Surrogate-model predictions

| Crystal | Symmetry | System | Method | Remark | Result |
|---|---|---|---|---|---|
| monoclinic HfO2 | P21/c | Be on Hf's site next to Nb on Hf's site | ML-estimated HSE06 | shallow levels aren't counted | (+2/+1) level's depth below the conduction band minimum 5.18 eV |
| 3C-CSi | F-43m | Cl(C)-Li(i) | ML-estimated HSE06 | shallow levels aren't counted | (+2/0) level's depth below the conduction band minimum 0.18 eV |